Read every value below as a machine-learned estimate of what the stated method would give, not as a calculation or measurement. Some random noise has been added.

Modelling a single oxygen interstitial attached to a single Sb4V defect in diamond cubic Si (remark: all defects neutral) with ML-HSE06, one finds that the interstitial trapping energy is 0.7 eV.
The table lists the ML-r2SCAN energy of segregation (dopant at the optimal interface site minus dopant in the semiconductor) for an extra boron atom between lattice sites at the interface that Si(110) forms with Ni$_2$Ge (remark: an idealized interface) as about -2.9 eV.
This section concerns an interface holding hydrogen at a coverage of 2/3 ML between Cu(111) and TiSi-terminated Ti$_5$Si$_3$(0001) (Mn5Si3 structure) (remark: not checked against measurements), whose interfacial work of separation in ML-r2SCAN is 1.8 J/m².
Applied to Ga_Zr-Se_O in baddeleyite (zirconium dioxide), ML-HSE06 gives the complex binding energy for neutral defects (positive means attraction) as about 1.97 eV.
The association energy for neutral defects (positive if bound) that ML-HSE06 assigns to a Ba_Si-N_i pair in silicon-I is 2.53 eV.
For Si on F's site next to Sn on Ca's site in CaF2 (Fm-3m), the ML-HSE06 binding energy (positive if they attract) (between neutral defects) is about 4.5 eV.
The ML-r2SCAN result for the segregation energy (best interface site versus semiconductor bulk, negative values favour pile-up) of substitutional bismuth at the plane of contact between a-ZrO$_{1.71}$N$_{0.19}$ and SiGe$_3$(001) (remark: an idealized interface; a learned potential made the glass) is -1.88 eV.
As for a single gold interstitial located at the Si(110)/IrGa boundary (remark: an idealized interface), the best-site segregation energy with ML-r2SCAN comes out at about -2.1 eV.
Next is substitutional carbon on the Si site at the interface of Bi (arsenic type) on Si(100) (remark: an idealized interface), where ML-r2SCAN puts the solute segregation energy (energy with the dopant at its preferred interface site less that with it in the semiconductor) at 0.1 eV.
Next is an interstitial N atom next to an interstitial vanadium atom in cubic CdTe, where ML-HSE06 puts the binding energy (positive means attraction) for neutral pair from neutral constituents at 5.1 eV.
With exchange and correlation described by ML-HSE06, the binding energy (neutral pair relative to its separate neutral parts, positive if bound) for MoTe$_2$ monolayer with substitutional calcium on the Te site sitting right next to a single hafnium atom replacing Te is 0.5 eV.
[ML-HSE06] The E_bind for neutral defects (positive if bound) for the complex formed by sulfur replacing antimony and a silver interstitial in GaSb is 0.3 eV.
